tristrontium tungstate in R-3, Co_W defect by ML-DD-RSH-CAM (remark: further charges may be stable) → (0/+1) charge transition level above the VBM 1.89 eV
tetragonal double perovskite strontium zinc tungstate, Fe_Zn defect by ML-r2SCAN with HSE06 band edges (remark: further charges may be stable) → (0/+1) charge transition level above the VBM 3.26 eV
tetragonal β-bismuth oxide, Pb_Bi defect by ML-DFT-HSE06 (remark: further charges may be stable) → (0/+1) charge transition level above the VBM 0.74 eV
Fr2Pd3Se4 in Fddd, Pd on Fr's site by ML-DFT-HSE06 (remark: further charges may be stable) → (0/+1) charge transition level above the VBM 0.07 eV